A fitted model's guesses for known or invented materials:

[ML-r²SCAN+rVV10 with HSE06 band edges] monolayer WS2 supported on IrTe2 (remark: this method failed a lab check): electron injection barrier = 1.1 eV
[ML-r²SCAN+rVV10] amorphous C28N72 (at.%, mass density 2.296 g cm⁻³) (remark: a learned potential made the glass): ΔEf = 0.0 eV/atom
[ML-r²SCAN] BaCrCuSe3 in P2_1/m, monoclinic: ΔEf = -1.2 eV/atom
[ML-r²SCAN] CaAl2Sn2O8 in P-3, (10-10) surface, from the bulk band edges: ionization potential (IP) = 7.3 eV
[ML-r²SCAN] Ba5Cu10Pt9Zr6(30-1) slab in P2_1/m, monoclinic: electron work function = 3.1 eV
[ML-r²SCAN+rVV10] Ir2Mn2Se9Zn4 in Fd-3m, cubic, temperature: 300: directionally averaged lattice thermal conductivity κl at 300 K for a monoisotopic composition (Peierls–Boltzmann equation, r2SCAN) = 5 W/m-K
[ML-r²SCAN] elemental tin in Fd-3m, cubic, dilute Mo solute: enthalpy of dissolution of the solute from its elemental form = 3.2 eV
[ML-r²SCAN] Sm2ZrO5 in C2/c: electronic part of the relative permittivity at the r²SCAN level = 4.3
[ML-r²SCAN] BePt on amorphous ZrO2 (remark: a learned potential made the glass): W_sep (unrelaxed) = 2.7 J m⁻²
[ML-r²SCAN+rVV10 with HSE06 band edges] CdMg2Te3 in Cc, monoclinic, Sc incorporated on the Mg sublattice, at the defect's most favorable μ limit (remark: further charges may be stable): defect formation enthalpy with the Fermi energy at midgap = 0.8 eV
[ML-r²SCAN] amorphous Ga0.83La0.17O1.036N0.309 (remark: a learned potential made the glass): estimated band gap (tail states included) = 2.7 eV
[ML-HSE] O11Sb2W2(0001) slab in R32, rhombohedral, from the bulk band edges: ionization potential (IP) = 10.5 eV
[ML-r²SCAN+rVV10 with HSE06 band edges] P63/mmc Ti3SiC2(0001) on P-4m2 Ga2AsP(100) [zincblende (110)] (remark: this method failed a lab check): electron injection barrier = 0.8 eV
[ML-HSE] K2LaAcTe4 in P2/m: estimated E_gap = 2.3 eV
[ML-r²SCAN+rVV10] film of Zn(0001) on ZrO2-ended BaZrO3(001) (remark: this method failed a lab check): reversible work per unit area to separate the interface into two free surfaces = 0.8 J m⁻²
[ML-r²SCAN] Mo72Fe15P13 glass (at.%) (remark: a learned potential made the glass; the modulus is about 15% above a fully relaxed glass's): Young's modulus E = 176 GPa
[ML-r²SCAN] Bi4K2Se9Tl4(010) slab in C2/m, monoclinic: specific surface energy = 0.3 J m⁻²
[ML-HSE] Sr3AlP3 in Cmce: high-frequency dielectric constant ε∞ = 6.8
[ML-r²SCAN] CsZr2(PO4)3 in R-3c: shear modulus of elasticity = 52 GPa
[ML-r²SCAN+rVV10] amorphous Si58La20Al13B9 oxide (remark: a learned potential made the glass): Young's modulus E = 67 GPa
[ML-r²SCAN] amorphous Sn15Y2Sb47Te36 (at.%) (remark: a learned potential made the glass): static relative permittivity εr = 42
[ML-r²SCAN+rVV10] Na5Li5As2Se2 in C2/m: estimated E_gap = 1.6 eV
[ML-r²SCAN with HSE06 band edges] LaCu2/c-BN(110) stack (remark: this method failed a lab check): electron injection barrier = 2.3 eV
[ML-r²SCAN+rVV10 with HSE06 band edges] film of fcc Al(110) on rhombohedral ScAlCO(01-12) (remark: this method failed a lab check): electron injection barrier = 0.5 eV
[ML-r²SCAN] Ag2NiO4Si in Pc, monoclinic, neutral Ag-site vacancy, Ag-rich conditions: formation energy = 0.8 eV
[ML-r²SCAN+U] FeLi3O5Si in Pna2_1, orthorhombic (remark: without LO-TO splitting): ω_max(Γ) = 960 cm⁻¹
[ML-r²SCAN] B3InSnY10(221) slab in P4/mmm, tetragonal: specific surface energy = 1.2 J m⁻²
[ML-r²SCAN] GeNNbO3 in P2_12_12_1, orthorhombic: shear modulus of elasticity = 72 GPa
[ML-r²SCAN] GaIr2La2 in C2/c, monoclinic, neutral Ir-site vacancy, Ir-rich conditions: formation energy = 1.8 eV
[ML-r²SCAN] Cu2O3Sr in Cmme, orthorhombic: estimated E_gap = 0.9 eV
[ML-r²SCAN] amorphous SiO2/HfO2 interface modified by an oxide layer of 75 at.% Na and 25 at.% Sc on a cation basis (remark: a learned potential made the glass; this method failed a lab check; the HfO2 is largely crystalline): threshold voltage shift = -1.31 V
[ML-r²SCAN+rVV10] film of Bi(0001) on N-ended Ta2N(11−21) (remark: this method failed a lab check): reversible work per unit area to separate the interface into two free surfaces = 0.7 J m⁻²